Learned estimates of DFT results for real and hypothetical materials (not simulated directly):

Y₄AlNi₂HgAu₂ in #221 | ML-r²SCAN | enthalpy of formation: -0.61 eV atom⁻¹
CsRb₂₄Te₅As₇ in #8 | ML-r²SCAN+rVV10 | enthalpy of formation: -0.75 eV atom⁻¹